Estimated by a model fitted to DFT

We ran estimated DFT-HSE06 on a vacancy of As next to interstitial vanadium (V, which isn't a vacancy) in zinc-blende GaAs in F-43m and found that its complex binding energy for V<sub>As</sub>[0] + vanadium<sub>i</sub>[+1] → (V<sub>As</sub>–vanadium<sub>i</sub>)[+1] (> 0 is attractive) is 1.69 eV.